# Estimates from a network trained on simulations for possibly hypothetical materials (not simulated directly)

[ML-r2SCAN+rVV10 with HSE06 band edges] PbWO4 (001) with a Cu (111) overlayer: Schottky barrier height for electrons = 1.38 eV
[ML-r2SCAN meta-GGA] BaCa3Ge6O24Si4 in P212121: G = 43.5 GPa
[ML-DFT (PBEsol)] FeGeLiO6Ti in Cm: low-frequency dielectric constant = 25.9
[ML-r2SCAN+rVV10 with HSE06 band edges] hexagonal Ti (10-11)/Bi2OSe2 (001) [P4/nmm] Schottky contact (remark: this method failed a lab check): Schottky barrier height for electrons = -0.43 eV
[ML-r2SCAN meta-GGA] B4TiZr in P6/mmm, (0001) facet: specific surface energy = 3.74 J m-2
[ML-HSE06 hybrid DFT] C7H11N3O in P21/m: electronic dielectric constant = 2.59
[ML-r2SCAN meta-GGA] N dissolved in Co (hcp) at 500 K: Gibbs energy of GB segregation = -0.55 eV
[an ML model of the study of adsorption in HSE06 (starting from r2SCAN's structures)] CMo2Sc2 in P-3m1, (10-11) facet: carbon adsorption energy calculated with the HSE06 hybrid functional = 0.86 eV